Estimated by a model fitted to DFT

| formula | space group | system | method | remark | result |
|---|---|---|---|---|---|
| wurtzite AlN | P63mc | Fe on Al's site next to interstitial Cl | ML-HSE06 | - | binding energy of the complex (energy cost of separating the pair) for (Fe_Al-Cl_i)^2- from Fe_Al^- + Cl_i^- 0.29 eV |
| diamond (carbon) | - | Be_C–Ni_C pair | estimated HSE06 | - | binding energy of the complex (energy cost of separating the pair) for neutral pair from neutral constituents 5.64 eV |
| wurtzite GaN | P63mc | Fe on Ga's site next to interstitial C | ML-HSE06 | - | binding energy of the complex (energy cost of separating the pair) for (Fe_Ga-C_i)^- from Fe_Ga^- + C_i^0 1.14 eV |
| zinc-blende GaAs | F-43m | Te on As's site next to interstitial Cu | estimated HSE06 | - | binding energy of the complex (energy cost of separating the pair) for neutral pair from neutral constituents 0.54 eV |
| InGaZnO4 | P2/m | Br on O's site next to Na on Ga's site, an ordered alloy | ML-predicted HSE06 | - | binding energy of the complex (energy cost of separating the pair) for Fermi level at the valence band maximum 2.46 eV |
| InP (indium phosphide) | F-43m | migration of the tungsten interstitial, zinc-blende, triply positive | ML-HSE06 | - | migration barrier 1.71 eV |
| 4H-silicon carbide | P63mc | Pt_C–C_i pair | ML-predicted HSE06 | shallow levels aren't counted | E_CBM - E(0/−) 0.75 eV |
| diamond cubic silicon | Fd-3m | Ag_Si–Al_Si pair | estimated HSE06 | - | binding energy of the complex (energy cost of separating the pair) for (Ag_Si-Al_Si)^+ from Ag_Si^+ + Al_Si^- + h⁺ 1.32 eV |
| HfZrO4 | Pc | P on O's site next to Sc on Hf's site, an ordered alloy | ML-predicted HSE06 | - | binding energy of the complex (energy cost of separating the pair) for neutral pair from neutral constituents 2.59 eV |
| low quartz (silica) | - | Li_Si–Zn_Si pair | estimated HSE06 | shallow levels aren't counted | E(0/−) - E_VBM 2.51 eV |
| 2H-WS2 | P63/mmc | Cl on S's site next to Ga on W's site | ML-estimated HSE06 | shallow levels aren't counted | E_CBM - E(0/−) 1.47 eV |
| β-Ga2O3 | C2/m | interstitial H next to interstitial Na | ML-estimated HSE06 | shallow levels aren't counted | E(2+/0) - E_VBM 4.07 eV |
| HfO2 | Pca21 | interstitial C next to interstitial Cr | estimated HSE06 | shallow levels aren't counted | E(6+/5+) - E_VBM 2.48 eV |
| cubic Sc2O3 | Ia-3 | Sn on Sc's site next to a vacancy of Sc | ML-estimated HSE06 | shallow levels aren't counted | E(2+/+) - E_VBM 0.65 eV |
| alpha-aluminum oxide | R-3c | Nb_Al–H_i pair | surrogate HSE06 | - | binding energy of the complex (energy cost of separating the pair) for (Nb_Al-H_i)^+ from Nb_Al^0 + H_i^+ 1.15 eV |
| CdTe (cadmium telluride) | F-43m | migration of the titanium interstitial, zinc-blende, doubly positive | ML-r2SCAN | - | migration barrier 1.01 eV |
| α-quartz germania | - | Li_Ge–Y_Ge pair | ML-predicted HSE06 | shallow levels aren't counted | E(+/0) - E_VBM 1.35 eV |
| monoclinic zirconium dioxide | - | Al_Zr–Ni_i pair | surrogate HSE06 | - | binding energy of the complex (energy cost of separating the pair) for (Al_Zr-Ni_i)^+ from Al_Zr^- + Ni_i^2+ 1.35 eV |
| hexagonal lanthana | - | Sn_La–Co_i pair | ML-HSE06 | - | binding energy of the complex (energy cost of separating the pair) for (Sn_La-Co_i)^4+ from Sn_La^+ + Co_i^3+ 0.21 eV |
| AlAs (aluminum arsenide) | F-43m | migration of the phosphorus interstitial, zinc-blende, singly positive | surrogate r2SCAN | - | migration barrier 0.78 eV |
| MgO (magnesium oxide) | Fm-3m | vacancy-mediated iodine diffusion on the oxygen sublattice, rock-salt, singly positive | surrogate r2SCAN | - | migration barrier 4.68 eV |
| SrTiO3 (STO) | I4/mcm | migration of the nitrogen interstitial, tetragonal, net charge +5 | ML-predicted r2SCAN | - | migration barrier 1.86 eV |
| zircon-type ZrSiO4 | - | beryllium-on-silicon substitution next to a vanadium interstitial | estimated HSE06 | - | binding energy of the complex (energy cost of separating the pair) for neutral pair from neutral constituents 8.51 eV |
| beta-Si3N4 | P63/m | vacancy of N next to a vacancy of N | estimated HSE06 | shallow levels aren't counted | E(4+/2+) - E_VBM 0.15 eV |
| cubic yttria | - | Al_Y–Ni_i pair | ML-estimated HSE06 | - | binding energy of the complex (energy cost of separating the pair) for (Al_Y-Ni_i)^+ from Al_Y^0 + Ni_i^+ 0.79 eV |
| TaN (tantalum nitride) | P-6m2 | vacancy-mediated lithium diffusion on the nitrogen sublattice, WC-type | ML-predicted r2SCAN | - | migration barrier 4.14 eV |
| GaP (gallium phosphide) | F-43m | migration of the tantalum interstitial, zinc-blende, doubly positive | ML-estimated HSE06 | - | migration barrier 1.75 eV |
| zinc-blende SiGe | F-43m | C_Si–In_Si pair, atomically ordered alloy | ML-estimated HSE06 | - | binding energy of the complex (energy cost of separating the pair) for (C_Si-In_Si)^- from C_Si^0 + In_Si^- 0.22 eV |
| In2O3 (indium(III) oxide) | Ia-3 | vacancy-mediated gallium diffusion on the indium sublattice, bixbyite, triply negative | estimated r2SCAN | - | migration barrier 2.09 eV |
| ZnSe | F-43m | Ta migration by the interstitial mechanism, zinc-blende, charge +1 | surrogate r2SCAN | - | migration barrier 1.22 eV |
| sinoite (disilicon dinitride oxide) | - | Re_Si–Sn_Si pair | estimated HSE06 | shallow levels aren't counted | E(3+/2+) - E_VBM 0.28 eV |
| TiO2 (titanium dioxide) | P42/mnm | vacancy-mediated calcium diffusion on the titanium sublattice, rutile, net charge -6 | surrogate r2SCAN | - | migration barrier 1.9 eV |